Machine-learning estimates, not calculations

* cubic diamond (carbon), P substitutional complexed with a vanadium substitutional: surrogate HSE06 binding energy (positive if they attract) (between neutral defects) 1.61 eV
* monoclinic HfO2 in P21/c, Sc on Hf's site next to interstitial Co: ML-HSE06 binding energy (positive if they attract) (Sc_Hf(-1) + Co_i(-1) → Sc_Hf–Co_i(-2)) 0.09 eV
* gallium(III) arsenide, Ca replacing Ga complexed with Cu replacing Ga: surrogate HSE06 binding energy (positive if they attract) (between neutral defects) 0.26 eV
* rutile titania, Cl replacing O complexed with Y replacing Ti: estimated HSE06 binding energy (positive if they attract) (Cl_O(+1) + Y_Ti(-1) → Cl_O–Y_Ti(0)) 0.06 eV
* IGZO in P2/m, No. 10, As replacing In complexed with Nb replacing In, modeled as an ordered alloy: ML-predicted HSE06 binding energy (positive if they attract) (Fermi level at mid-gap) -0.81 eV
* 4H-silicon carbide in P6₃mc, No. 186, Cl replacing Si complexed with a Si antisite on the C site: estimated HSE06 binding energy (positive if they attract) (Cl_Si(+1) + Si_C(0) → Cl_Si–Si_C(+1)) 1.83 eV
* ceria (cerium(IV) oxide), Sc replacing Ce complexed with H at an interstitial site: surrogate HSE06 binding energy (positive if they attract) (Sc_Ce(0) + H_i(+1) → Sc_Ce–H_i(+1)) 0.55 eV
* silicon, Cr at an interstitial site complexed with F at an interstitial site: surrogate HSE06 binding energy (positive if they attract) (Cr_i(+1) + F_i(-1) → Cr_i–F_i(0)) 1.06 eV
* rhombohedral LaAlO3 in R-3c, Cl on O's site next to Nb on La's site: ML-predicted HSE06 binding energy (positive if they attract) (Cl_O(+1) + Nb_La(+2) → Cl_O–Nb_La(+3)) 0.15 eV
* cadmium telluride, As replacing Te complexed with K at an interstitial site: estimated HSE06 binding energy (positive if they attract) (Fermi level at the valence band's top) 0.11 eV
* indium(III) phosphide, As replacing In complexed with Sr replacing In: estimated HSE06 binding energy (positive if they attract) (between neutral defects) 1.53 eV
* aluminum nitride, Fe replacing Al complexed with Na replacing Al: ML-estimated HSE06 binding energy (positive if they attract) (Fe_Al(-1) + Na_Al(-2) → Fe_Al–Na_Al(-3)) -0.95 eV
* hexagonal lanthanum(III) oxide, C replacing La complexed with Sr replacing La: ML-estimated HSE06 binding energy (positive if they attract) (between neutral defects) 4.68 eV
* alpha-Al2O3 in R-3c, Nb on Al's site next to interstitial Al: surrogate HSE06 binding energy (positive if they attract) (Nb_Al(-2) + Al_i(+1) → Nb_Al–Al_i(-1)) 3.45 eV
* zinc-blende ZnS, F replacing S complexed with P replacing S: surrogate HSE06 binding energy (positive if they attract) (between neutral defects) 2.93 eV
* sinoite (disilicon dinitride oxide), Na replacing Si complexed with Y replacing Si: surrogate HSE06 binding energy (positive if they attract) (Na_Si(-2) + Y_Si(-1) → Na_Si–Y_Si(-3)) -0.41 eV
* baddeleyite (zirconium oxide), In replacing Zr complexed with Co at an interstitial site: estimated HSE06 binding energy (positive if they attract) (In_Zr(-1) + Co_i(+3) → In_Zr–Co_i(+2)) 1.03 eV
* boron nitride in F-43m, No. 216, W replacing B complexed with Zn replacing B: ML-HSE06 binding energy (positive if they attract) (W_B(-1) + Zn_B(-1) → W_B–Zn_B(-2)) -0.12 eV
* zircon-type hafnium orthosilicate, Ti replacing Hf complexed with Be at an interstitial site: ML-estimated HSE06 binding energy (positive if they attract) (between neutral defects) 2.69 eV
* wurtzite beryllia in P6₃mc, No. 186, La replacing Be complexed with a vacant O site: surrogate HSE06 binding energy (positive if they attract) (La_Be(-1) + v_O(-2) → La_Be–v_O(-3)) 5.62 eV
* bixbyite indium sesquioxide, N replacing O complexed with Sc replacing In: ML-predicted HSE06 binding energy (positive if they attract) (Fermi level at the conduction band's bottom) -0.23 eV
* α-quartz silicon dioxide, Ge replacing Si complexed with Cu at an interstitial site: surrogate HSE06 binding energy (positive if they attract) (Ge_Si(0) + Cu_i(-1) → Ge_Si–Cu_i(-1)) 1.75 eV
* MgO in Fm-3m, Zn on Mg's site next to interstitial Cu: surrogate HSE06 binding energy (positive if they attract) (Zn_Mg(0) + Cu_i(+1) → Zn_Mg–Cu_i(+1)) 0.39 eV
* CuAu-I ordered In₀.₅Ga₀.₅As, Al replacing In complexed with Li replacing Ga, modeled as an ordered alloy: ML-estimated HSE06 binding energy (positive if they attract) (Al_In(0) + Li_Ga(0) → Al_In–Li_Ga(0)) 0.06 eV